Crystal & Space group & Method & Remark & r²SCAN bandgap including SOC [eV] \\
\hline
Sr₇Zr₄ZnO₁₆ (strontium zirconium zinc oxide) & I4/mmm & ML-r2SCAN with spin–orbit coupling & - & 3.49 \\
NdTaO₄ (neodymium tantalum oxide) & I4₁/a & ML-r2SCAN with spin–orbit coupling & 4f levels left out & 5.11 \\